Neural-network predictions for real and hypothetical materials:

[ML-DFT-r2SCAN] La2RhSnSi (space group C2/m, No. 12): imaginary part of the relative permittivity at 633 nm = 16.8
[ML-DFT-r2SCAN] TiCa28 (space group I-43m, No. 217): imaginary part of the relative permittivity at 633 nm = 4.5
[ML-DFT-r2SCAN] BaHg2 (space group P6/mmm, No. 191): imaginary part of the relative permittivity at 633 nm = 10.3
[ML-DFT-r2SCAN] CuLi (space group P4/mmm, No. 123): imaginary part of the relative permittivity at 633 nm = 5.2
[ML-DFT-r2SCAN] Pt2MnSn (space group Fm-3m, No. 225): imaginary part of the relative permittivity at 633 nm = 9.0
[ML-DFT-r2SCAN] PtZnSn (space group F-43m): imaginary part of the relative permittivity at 633 nm = 5.1
[ML-DFT-r2SCAN] CaLa2P36Ir12 (space group I4/mmm): imaginary part of the relative permittivity at 633 nm = 8.3
[ML-DFT-r2SCAN] La6TiAl2Zn15Rh (space group P-62m, No. 189): imaginary part of the relative permittivity at 633 nm = 25.3
[ML-DFT-r2SCAN] Mg4TiIn7 (space group P-3m1): imaginary part of the relative permittivity at 633 nm = 28.9
[ML-DFT-r2SCAN] Rh2TiIr (space group P4/mmm): imaginary part of the relative permittivity at 633 nm = 43.3
[ML-DFT-r2SCAN] Sc6Y23Se (space group Fm-3m, No. 225): imaginary part of the relative permittivity at 633 nm = 15.5
[ML-DFT-r2SCAN] Ca2Pd6Sb (space group C2/m): imaginary part of the relative permittivity at 633 nm = 14.7
[ML-DFT-r2SCAN] CaDy3ZnSn2 (space group P4/nmm, No. 129): imaginary part of the relative permittivity at 633 nm = 16.3
[ML-DFT-r2SCAN] Rh4AuPt4 (space group I4/mmm, No. 139): imaginary part of the relative permittivity at 633 nm = 26.8
[ML-DFT-r2SCAN] BaLaSn (space group I4/mmm): imaginary part of the relative permittivity at 633 nm = 14.3
[ML-DFT-r2SCAN] SrLa3Ru (space group Cmmm): imaginary part of the relative permittivity at 633 nm = 16.7
[ML-DFT-r2SCAN] MgZnGa (space group C2/m, No. 12): imaginary part of the relative permittivity at 633 nm = 40.2
[ML-DFT-r2SCAN] Ni2PdPt2 (space group P2_1/m, No. 11): imaginary part of the relative permittivity at 633 nm = 22.9
[ML-DFT-r2SCAN] AuRuIr2 (space group R-3m): imaginary part of the relative permittivity at 633 nm = 34.0
[ML-DFT-r2SCAN] SrSb2Sn2 (space group P2_1/m, No. 11): imaginary part of the relative permittivity at 633 nm = 25.8
[ML-DFT-r2SCAN] Sr2Si4Sb4Ir5Pd10 (space group P3m1): imaginary part of the relative permittivity at 633 nm = 18.2
[ML-r²SCAN+rVV10] La2GaAs (space group Cmcm, No. 63): imaginary part of the relative permittivity at 633 nm = 12.2
[ML-DFT-r2SCAN] TaNb2Rh (space group P42/mmc): imaginary part of the relative permittivity at 633 nm = 40.0
[ML-DFT-r2SCAN] Ba9Zn10Ir25 (space group Cmmm, No. 65): imaginary part of the relative permittivity at 633 nm = 24.7